Estimates, from a fitted model

compound | ML-estimated enthalpy of formation [eV/atom]
HfAlB$_{2}$ = -0.71
SeMgO4 = -1.67
HfV8Rh10 = -0.40
Zr2Cu3Si = -0.51
RbCrF$_{4}$ = -3.09
CaZrO$_{0.4}$S$_{2.6}$ = -2.25
sodium bismuth fluoride = -2.61
Mo$_{2}$Ni = -0.04
Ba$_{2}$MnAl$_{4}$O$_{10}$ = -3.18
hexagonal LaHg$_{3}$ [No. 194] = -0.48
Tm$_{2}$Sc$_{6}$Cd$_{3}$O$_{15}$ = -3.32
Li$_{2}$Si$_{3}$I$_{2}$Br$_{12}$ = -1.04
Sm$_{2}$MnN$_{3}$ = -1.42
Mn(PtO$_{3}$)$_{2}$ = -0.99
GeTlCl$_{3}$ = -1.01
cubic Ga$_{0.152}$Fe$_{2.69}$Bi$_{0.008}$O$_{4}$ [No. 227] = -1.71